Predictions of a model fitted to DFT for known or invented materials:

ML-HSE06 run on rhombohedral MgCO3 (space group R-3c), substitutional Tm impurity at the Mg site (remark: further charges may be stable; 4f levels left out) finished: donor level (+1/0) above E_v = 5.98 eV
ML-r²SCAN with HSE06 band edges run on MoO2Br2 (space group Cm), Cl on O's site (remark: further charges may be stable) finished: donor level (+1/0) above E_v = 1.27 eV